ML-r²SCAN predicts that amorphous Al₁₄.₂Si₉.₅Ge₈.₄B₄.₄O₆₃.₆ (remark: a learned potential made the glass) has an ε_s of 5.79. ML-r²SCAN predicts that amorphous Zr₂₀.₈Nb₁₀.₇O₆₈.₅ (remark: a learned potential made the glass) has an ε_s of 23.9. ML-r²SCAN gives amorphous antimony-selenium-sulfur (14 at.% Sb, 67 at.% Se and 19 at.% S) (remark: a learned potential made the glass) an ε_s of 11.5. ML-r²SCAN predicts that amorphous In₂₈.₇Mg₁₄.₁O₅₇.₂ (remark: a learned potential made the glass) has an ε_s of 14.3. ML-r²SCAN predicts that amorphous Hf₂₈.₅Ti₃.₇La₁.₃O₆₆.₄ (remark: a learned potential made the glass) has an ε_s of 20.2. ML-r²SCAN predicts that amorphous Bi₃₅Ca₃.₂Si₂O₅₉.₈ (remark: a learned potential made the glass) has an ε_s of 23.7. ML-r²SCAN gives amorphous Ti₁₈.₇Hf₁₀.₈Nb₃.₃O₆₇.₂ (remark: a learned potential made the glass) an ε_s of 25.3. ML-r²SCAN predicts that amorphous Ge52S23Se25 (remark: a learned potential made the glass) has an ε_s of 19.3. ML-r²SCAN gives amorphous Si₂₁.₇Ge₇.₁Mg₆.₈O₆₄.₄ (remark: a learned potential made the glass) an ε_s of 5.39. ML-r²SCAN gives amorphous Hf₁₈.₉Si₉.₅Nb₄.₂O₆₇.₄ (remark: a learned potential made the glass) an ε_s of 13.2. ML-r²SCAN predicts that amorphous silicon boron aluminum oxide (Si₀.₄₄B₀.₃₃Al₀.₂₃O₁.₇₂) (remark: a learned potential made the glass) has an ε_s of 4.25. ML-r²SCAN gives amorphous Hf₂₂.₃Al₁₁.₇Zr₃.₈O₄₆.₆N₁₅.₅ (remark: a learned potential made the glass) an ε_s of 18.9. ML-r²SCAN predicts that amorphous Ga38Ge9Te53 (remark: a learned potential made the glass) has an ε_s of 16.6. ML-r²SCAN gives amorphous Ba₁₅.₆Zr₁₅.₂Y₉.₂O₅₉.₉ (remark: a learned potential made the glass) an ε_s of 17.6. ML-r²SCAN predicts that amorphous Al₂₁.₇B₉.₄Nb₆.₄O₆₂.₅ (remark: a learned potential made the glass) has an ε_s of 9.1. ML-r²SCAN gives amorphous Si₂₄.₆Al₄.₆Y₃.₉B₂.₁O₆₄.₉ (remark: a learned potential made the glass) an ε_s of 5.34. ML-r²SCAN gives amorphous Zr62Mg38 oxynitride with 28% N (remark: a learned potential made the glass) an ε_s of 21.8. ML-r²SCAN gives amorphous Al₃₃.₆P₄.₆O₆₁.₈ (remark: a learned potential made the glass) an ε_s of 7.6. ML-r²SCAN predicts that amorphous In₂₅.₆Mg₉.₆B₆.₇O₅₈.₁ (remark: a learned potential made the glass) has an ε_s of 13.4. ML-r²SCAN predicts that amorphous Si67Sr24Al9 oxide (remark: a learned potential made the glass) has an ε_s of 6.57. ML-r²SCAN gives amorphous Co80Si15Ti5 oxide (remark: a learned potential made the glass) an ε_s of 12.0. ML-r²SCAN gives amorphous Lu37Sb16Si47 (remark: a learned potential made the glass) an ε_s of 17.3. ML-r²SCAN predicts that amorphous Si₂₄.₉Ba₅.₈B₅.₄Al₅.₄O₃₁.₆N₂₆.₉ (remark: a learned potential made the glass) has an ε_s of 8.0. ML-r²SCAN gives amorphous Si50Na27Al20B3 oxide (remark: a learned potential made the glass) an ε_s of 5.52. ML-r²SCAN gives amorphous niobium-germanium-selenium-sulfur (6 at.% Nb, 20 at.% Ge, 49 at.% Se and 25 at.% S) (remark: a learned potential made the glass) an ε_s of 7.7. ML-r²SCAN predicts that amorphous SiBaON (23.3 at.% Si, 22.4 at.% Ba, 24.4 at.% O and 29.8 at.% N) (remark: a learned potential made the glass) has an ε_s of 13.6. ML-r²SCAN gives amorphous W₁₉.₄Lu₁₂.₄O₅₀.₄N₁₇.₇ (remark: a learned potential made the glass) an ε_s of 15.2. ML-r²SCAN predicts that amorphous B48Si34Ti10Li8 oxide (remark: a learned potential made the glass) has an ε_s of 4.74. ML-r²SCAN gives amorphous Si₂₀.₅Hf₉.₂P₇O₃₆.₈N₂₆.₆ (remark: a learned potential made the glass) an ε_s of 8.8. ML-r²SCAN predicts that amorphous Si₂₈B₁₃.₈O₂₁.₆N₃₆.₇ (remark: a learned potential made the glass) has an ε_s of 6.05. ML-r²SCAN predicts that amorphous Si₃₁.₉Mg₇.₅O₃₉.₄N₂₁.₂ (remark: a learned potential made the glass) has an ε_s of 6.76. ML-r²SCAN predicts that amorphous P₂₇.₆Mg₉.₇O₃₀.₇N₃₂ (remark: a learned potential made the glass) has an ε_s of 7.6.